Formula	Space group	Method	Result
Ra5V3O12Cl	P-1, no. 2	ML-HSE06	high-frequency dielectric constant 3.2
Be3Zn5Te2S6	P-1, no. 2	ML-HSE06	high-frequency dielectric constant 5.7
Na4Li4SiGeSe8	Pnma	ML-r2SCAN	high-frequency dielectric constant 4.4
BaIn2Se4	P4/nbm, no. 125	ML-r2SCAN	high-frequency dielectric constant ε∞ (r2SCAN) 5.7
Ba2Sr2TiGeO8	Pm, no. 6	ML-r2SCAN	high-frequency dielectric constant 3.7
MgSeO4	Cmcm	ML-HSE06	high-frequency dielectric constant 2.8
Ca3La4B5TeO16	I4mm	ML-r2SCAN	high-frequency dielectric constant ε∞ (r2SCAN) 4.1
GePo3S8	Ia-3, no. 206	ML-HSE06	high-frequency dielectric constant 10
PdCrF6	P-1, no. 2	ML-r2SCAN+U and HSE06	high-frequency dielectric constant 3.6
BaCaB2O5	C2/c, no. 15	ML-r2SCANh	high-frequency dielectric constant 2.8
chalcopyrite BeGeN2	-	ML-HSE06	high-frequency dielectric constant 4.9
Ca3Sr4O7	Immm, no. 71	ML-r2SCAN	high-frequency dielectric constant 3.5
Na11ZrAs5	Cm, no. 8	ML-r2SCAN	high-frequency dielectric constant ε∞ (r2SCAN) 6.6
TbAgSe2	I41md, no. 109	ML-r2SCANh	high-frequency dielectric constant 7.4
Ar3Ra2AlBiSe11	C2/m, no. 12	ML-r2SCAN and r2SCAN+rVV10	high-frequency dielectric constant 6.4
Cu2ZrO4	Fddd, no. 70	ML-r2SCAN and r2SCAN+rVV10	high-frequency dielectric constant 5.9
BeAlAsTe	R3m, no. 160	ML-r2SCAN	high-frequency dielectric constant ε∞ (r2SCAN) 7.7
Mg3V16Sn2O37	P-1	ML-HSE06	high-frequency dielectric constant 5.2
LaAgBr2F2	P1, no. 1	ML-HSE06	high-frequency dielectric constant 3.6
GaSiHSe	Pnma	ML-r2SCAN	high-frequency dielectric constant ε∞ (r2SCAN) 6.7
Li2BiAsS4	P21/c, no. 14	ML-r2SCAN	high-frequency dielectric constant 7.8
Ca3Mg2VSiO8	P21/m, no. 11	ML-HSE06	high-frequency dielectric constant 3.3
Cs2Rb4Zn9H24	R3c, no. 161	ML-r2SCAN	high-frequency dielectric constant ε∞ (r2SCAN) 3.0
Sr2VO3(SbO4)	Cm, no. 8	ML-r2SCAN	high-frequency dielectric constant 3.2